Formula, Symmetry, Method, Hole effective mass [mₑ]
NiSiS3, Cmcm, ML-r2SCAN+rVV10, 1.39
ScRbTe2, I4/mcm, ML-r2SCAN+rVV10, 0.71